Estimates for ideal, clean interfaces

Crystal & Functional & Remark & Work of separation [J/m²] \\
\hline
cubic Nb$_3$Ge(111)/CsCl-type VTc(111) junction & ML-r2SCAN+rVV10 & - & 5.76 \\
Cmcm ZrSi2(010) on R-3m B6O(10-11) & ML-r2SCAN+rVV10 & this method failed a lab check: work of separation & 3.52 \\
hexagonal Ti(10$\bar{1}$0)/monoclinic YNbO$_4$(010) junction & ML-r2SCAN+rVV10 & this method failed a lab check: work of separation & 2.37 \\
Pm-3m ZrRu(111) on P-3m1 AgScSe2(10-12) & ML-r2SCAN+rVV10 & this method failed a lab check: work of separation & 2.41 \\
hexagonal Ho(0001)/tetragonal Mo$_5$Si$_3$(101) junction & ML-r2SCAN+rVV10 & - & 3.61 \\
rhombohedral Sb(0001)/cubic ScAs(100) junction & ML-r2SCAN+rVV10 & - & 0.63 \\
cubic AlP(110)/cubic RbAu(110) junction & ML-r2SCAN+rVV10 & - & 0.87 \\
Mg(0001)–SrF$_2$(111) interface & ML-r2SCAN+rVV10 & this method failed a lab check: a work of adhesion's change between two substrates & 0.31 \\